Surrogate-model predictions

rhombohedral LaAlO3, Fe interstitial with charge +1 by ML-estimated r2SCAN -> migration barrier 1.76 eV
A-La2O3, nearest-neighbour pair of an extra N atom between lattice sites and an extra C atom between lattice sites by ML-HSE06 (remark: shallow levels aren't counted) -> thermodynamic +7/+6 level above the valence band 0.77 eV
litharge-type SnO, Hf on Sn's site next to interstitial H by ML-estimated HSE06 -> neutral complex dissociation energy 0.15 eV
HfO2 (Pca21), migration of interstitial N, polar orthorhombic, charge +1 by ML-r2SCAN -> activation energy for migration 1.29 eV
quartz-type GeO2, interstitial Co, q = +1 by estimated r2SCAN -> kinetic barrier to long-range diffusion 0.38 eV
InGaZnO4 (P2/m), Si_O-V_Ga complex, an ordered alloy by ML-HSE06 -> binding energy for E_F pinned at the valence band's top 5.51 eV
BN (P63/mmc), Br interstitial with charge +3, hexagonal by surrogate r2SCAN -> activation energy for migration 0.64 eV
CdTe (F-43m), interstitial Ti diffusion, zinc-blende, charge +1 by ML-estimated HSE06 -> energy barrier for diffusion (excluding formation) 1.1 eV
4H-SiC, Cl_C-Te_C complex by ML-HSE06 -> energy released by the reaction Cl_C(+3) + Te_C(+2) → Cl_C–Te_C(+5) -2.17 eV
AlN (P63mc), Sr migration by the vacancy mechanism, wurtzite, on Al's site, paired with a vacancy of Al, charge -4 by ML-estimated r2SCAN -> hopping barrier for long-range diffusion 2.88 eV
α-quartz SiO2, Y on Si's site next to interstitial Cu by ML-predicted HSE06 -> charge-neutral pair binding energy 6.18 eV
ZnTe, interstitial Re atom, q = +1, zinc-blende by surrogate HSE06 -> migration barrier 1.18 eV
zircon-type ZrSiO4 (I4_1/amd, #141), interstitial vanadium diffusion, +2 charge state by estimated DFT (r2SCAN) -> migration barrier 0.55 eV
TiO2, substitutional Sb on the Ti sublattice diffusing with a Ti vacancy in the -3 charge state, anatase by estimated r2SCAN -> migration barrier 2.64 eV
monoclinic ZrO2, Al on Zr moving with a neighbouring V_Zr [-5] by ML-predicted r2SCAN -> migration barrier 2.25 eV
β-Ga2O3, W at a site normally held by Ga next to one C atom in place of a host O atom by ML-HSE06 -> binding energy (positive if they attract) (between neutral defects) 1.54 eV
zinc-blende ZnS, C-on-Zn substitution as a nearest neighbour of a single Mn atom replacing Zn by ML-HSE06 (remark: shallow levels aren't counted) -> -1/-2 ionization level above the VBM 3.15 eV
silicon, Hf atom at an interstitial site in charge state +2 by ML-predicted r2SCAN -> migration enthalpy 1.91 eV
wurtzite ZnO, Cu replacing a Zn atom paired with Mo replacing a Zn atom by ML-predicted HSE06 -> neutral complex dissociation energy 0.57 eV
wurtzite GaN (P63mc), single N vacancy with one In atom in place of a host Ga atom as its nearest neighbour by estimated HSE06 (remark: shallow levels aren't counted) -> location of ε(0/-1) above the valence band edge 3.19 eV
2H-MoS2 (P63/mmc), nearest-neighbour configuration of Si at a site normally held by Mo and Al on the Mo sublattice by surrogate HSE06 (remark: shallow levels aren't counted) -> -1/-2 thermodynamic level (from VBM) 0.46 eV
YOF, 0 state of Cr_int, rhombohedral by surrogate r2SCAN -> kinetic barrier to long-range diffusion 2.03 eV
In2O3, Cd on interstitial sites [+2], bixbyite by ML-estimated r2SCAN -> energy barrier for diffusion (excluding formation) 0.87 eV
cubic CeO2, Fe at a Ce site next to an extra, interstitial Na atom by ML-predicted HSE06 -> complex binding energy for total charge 0 0.68 eV
cubic Y2O3 (Ia-3), complex of C in place of one O atom and a missing Y atom by ML-estimated HSE06 -> binding energy (attraction positive) for C_O(-1) + v_Y(-3) → C_O–v_Y(-4) -0.66 eV
SiGe, ordered as zinc blende (the real alloy is random), nearest-neighbor pair of a H_i interstitial and a germanium interstitial by estimated HSE06 (remark: shallow levels aren't counted) -> 0/-1 charge-state transition energy above the VBM 0.92 eV
zinc-blende GaP, As on P's site next to a vacancy of P by ML-estimated HSE06 -> energy gain upon As_P(0) + v_P(+1) → As_P–v_P(+1) 0.2 eV
cubic diamond (C), As atom occupying a C site next to a Hf atom occupying a C site by ML-estimated HSE06 -> binding energy when E_F lies at the valence band's top -1.18 eV
rock-salt MgO, nearest-neighbour pair of a single B atom replacing Mg and C substituting for O by surrogate HSE06 -> binding energy for B_Mg(+1) + C_O(+2) → B_Mg–C_O(+3) 2.84 eV
zinc-blende GaAs, W substituting for Ga beside a B_Ga substitution by ML-HSE06 -> binding energy (positive if they attract) (B_Ga(0) + W_Ga(+1) → B_Ga–W_Ga(+1)) 0.05 eV
Y3Al5O12 (Ia-3d), interstitial Se atoms, q = +2, garnet by ML-r2SCAN -> migration barrier 1.13 eV
Si2N2O (Cmc21), +2 state of Pd atom at an interstitial site, orthorhombic by estimated HSE06 -> long-range migration barrier 0.54 eV